La(111) on Ta-ended Ta2N(0001) (ε-Fe2N structure) was studied in ML-r2SCAN+rVV10 (remark: this method failed a lab check), where its interfacial work of separation equals 3.2 J/m².

Within ML-r2SCAN, Al3GaIrNiZr3 in P-6 is found to have a bulk elastic modulus of 147 GPa.